{"formula": "silver indium sulfide", "sg": "R3̄m", "case": "neutral V(S), S-rich conditions", "xc": "ML-HSE06+D3", "defect formation enthalpy ΔHf [eV]": 1.87}
{"formula": "Cs4NaLiFe2F12", "sg": "R-3m", "case": "neutral Na vacancy, Na-rich", "xc": "ML-r2SCAN+U", "defect formation enthalpy ΔHf [eV]": 6.39}
{"formula": "CaRu2P2", "sg": "I4/mmm", "case": "neutral Ca vacancy, Ca-rich", "xc": "ML-DFT (r2SCAN)", "defect formation enthalpy ΔHf [eV]": 3.31}
{"formula": "SrPS3", "sg": "P21/c", "case": "neutral S vacancy, S-rich", "xc": "ML-r2SCAN+rVV10", "defect formation enthalpy ΔHf [eV]": 1.51}